Machine-learning estimates:

a-B₀.₆Ta₀.₄O₁.₉/1L MoS₂ stack by ML-r2SCAN with hybrid band edges (remark: a learned potential made the glass; this method failed a lab check) → electron barrier 1.49 eV